Surrogate-model predictions

When a complex of substitutional silicon on the oxygen site and substitutional lanthanum on the aluminum site in α-Al$_{2}$O$_{3}$ (R$\bar{3}$c) is calculated with ML-HSE06, the binding energy E$_{b}$ (La$_\text{Al}^{0}$ + Si$_\text{O}^{2-}$ → (La$_\text{Al}$–Si$_\text{O}$)$^{2-}$, positive if bound) is 0.62 eV.
When As on Si's site next to Pd on C's site in 4H-SiC (P63mc) is calculated with estimated HSE06, the binding energy E$_{b}$ (E$_{F}$ at the VBM, positive if bound) is -0.52 eV.
We ran estimated HSE06 on Lu on Hf's site next to interstitial O in monoclinic HfO2 (P21/c) and found that its binding energy E$_{b}$ (Lu$_\text{Hf}^{-}$ + O$_\text{i}^{2-}$ → (Lu$_\text{Hf}$–O$_\text{i}$)$^{3-}$, positive if bound) is -0.13 eV.
We ran ML-predicted HSE06 on a complex of substitutional silicon on the indium site and substitutional molybdenum on the indium site in bixbyite In$_{2}$O$_{3}$ (Ia$\bar{3}$) and found that its binding energy E$_{b}$ (Mo$_\text{In}^{2+}$ + Si$_\text{In}^{+}$ → (Mo$_\text{In}$–Si$_\text{In}$)$^{3+}$, positive if bound) is -0.1 eV.